# Approximate values from a learned model

Crystal, Space group, Case, Method, Remark, Result
Zn(0001) on HfO2(100) (polar orthorhombic hafnia structure), -, -, ML-r2SCAN+rVV10, this method failed a lab check, ideal work of separation (W_sep) 0.53 J/m^2
SrB6, Pm-3m, -, ML-r2SCAN, -, modulus of rigidity (G) 128 GPa
C2CoHf4, Cmcm, "Hf and C on each other's sites, charge: 0", ML-r2SCAN, -, E_f (close antisite pair) 7.52 eV
Os(0001) on ZrO2(001) (tetragonal zirconia structure), -, -, ML-r2SCAN+rVV10 with HSE06 band edges, -, ΦBn 1.78 eV